{"compound": "C6H8N4S", "space_group": "#15", "system": "O_N defect", "method": "ML-HSE06", "remark": "further charges may be stable", "trap depth E_c − E_t (+1/0) [eV]": 1.80}
{"compound": "gallium monophosphide", "space_group": "#216", "system": "Ga_i defect", "method": "ML-HSE06", "remark": "further charges may be stable", "trap depth E_c − E_t (+1/0) [eV]": 0.02}
{"compound": "Ti2Ir2BiAs", "space_group": "Pm", "system": "O on As's site", "method": "ML-HSE06", "remark": "further charges may be stable", "trap depth E_c − E_t (+1/0) [eV]": 0.99}
{"compound": "Mg3HgS4", "space_group": "#215", "system": "Al_Mg defect", "method": "ML-DD-RSH-CAM", "remark": "further charges may be stable", "trap depth E_c − E_t (+1/0) [eV]": 0.21}
{"compound": "tellurium(VI) oxide", "space_group": "#167", "system": "Mo_Te defect", "method": "ML-r2SCAN with HSE06 band edges", "remark": "further charges may be stable", "trap depth E_c − E_t (+1/0) [eV]": 2.03}
{"compound": "Ag2As4O11", "space_group": "#12", "system": "H_i defect", "method": "ML-HSE06", "remark": "further charges may be stable", "trap depth E_c − E_t (+1/0) [eV]": 0.08}
{"compound": "Cs2NaTaTe4", "space_group": "#121", "system": "Sr_Cs defect", "method": "ML-r2SCAN+rVV10 with HSE06 band edges", "remark": "further charges may be stable", "trap depth E_c − E_t (+1/0) [eV]": 0.25}
{"compound": "InBAs2", "space_group": "#190", "system": "B_i defect", "method": "ML-r2SCAN+rVV10 with HSE06 band edges", "remark": "further charges may be stable", "trap depth E_c − E_t (+1/0) [eV]": 0.62}